README: all listed values are machine-learned estimates of what the stated method would give and should not be cited as calculations or measurements. Some random noise has been added.

With ML-estimated r2SCAN, the best-site segregation energy for vanadium at an interstitial site at the Si0.6Ca0.4O1.16N0.29/SiGe (001) interface (remark: an idealized interface; a learned potential made the glass) is -1.52 eV.
For the complex binding energy for neutral defects (isolated defects minus complex) of the S–Ti complex (S(O)–Ti(Ga)) in GaInO₄Zn (P2/m, ordered alloy), ML-estimated HSE06 yields -0.63 eV.
The short answer is that the ML-estimated HSE06 pairing energy (isolated defects minus complex) for neutral defects for a vanadium substitutional on Zn adjacent to a Ni substitutional on Zn in ZnTe is 0.84 eV.
Modelling the interface between In (101) and Hf-terminated SrHfO3 (101) containing 3.0e14 O atoms per square centimetre (remark: this method failed a lab check: a work of adhesion's change between two substrates) with ML-estimated r2SCAN+rVV10, one finds that the relaxed work of separation (cost per unit area of detaching the film, with the impurity on the more favourable face) is 1.4 J/m^2.
